Surrogate-model predictions

surrogate HSE06 run on CuAu-I ordered InGaAs2 in P-4m2, Re on Ga's site next to Te on As's site, an ordered alloy finished: reaction energy gain for Re_Ga(+1) + Te_As(+1) → Re_Ga–Te_As(+2) = -0.21 eV
surrogate HSE06 run on α-Al2O3, Ge_Al-N_i complex finished: association energy for Ge_Al(-1) + N_i(-1) → Ge_Al–N_i(-2) = 0.23 eV
surrogate HSE06 run on zinc-blende BAs, O occupying one As site and Al on the B sublattice side by side finished: fixed-charge binding energy for Al_B(0) + O_As(-1) → Al_B–O_As(-1) = 1.51 eV
ML-estimated HSE06 run on zinc-blende SiGe in F-43m, Al on Ge's site next to Bi on Ge's site, an ordered alloy finished: pair binding energy for a Fermi level at the conduction band's bottom = 0.31 eV
estimated HSE06 run on bixbyite In2O3 in Ia-3, nearest-neighbor pair of W at an In site and Be at an In site finished: binding energy for Be_In(-1) + W_In(+3) → Be_In–W_In(+2) = 1.45 eV
ML-predicted HSE06 run on monoclinic ZrO2 in P21/c, interstitial F atom next to the Ba-on-Zr substitution finished: pair binding energy for a Fermi level at the conduction band's bottom = 0.47 eV
surrogate HSE06 run on zinc-blende GaAs, Te replacing an As atom paired with a Na atom at an interstitial site finished: binding energy (positive if they attract) (Fermi level at the valence band's top) = -0.34 eV
surrogate HSE06 run on rhombohedral LaAlO3 in R-3c, vacancy left by a missing O atom and Sc substituting for La on neighbouring sites finished: binding energy (positive if they attract) (Sc_La(0) + v_O(+2) → Sc_La–v_O(+2)) = 0.38 eV
ML-estimated HSE06 run on m-HfO2, La_Hf substitution next to Te at an O site finished: binding energy (positive if they attract) (between neutral defects) = 2 eV
ML-predicted HSE06 run on hexagonal La2O3 in P-3m1, P on La's site next to interstitial Na finished: neutral-state association energy = 0.95 eV
estimated HSE06 run on zinc-blende ZnS in F-43m, Li on Zn's site next to Ti on Zn's site finished: binding energy of the neutral pair = 2.62 eV
surrogate HSE06 run on cuprite Cu2O, Ti at a site normally held by Cu with the Cu vacancy as its nearest neighbour finished: complex binding energy with E_F at mid-gap = 0.84 eV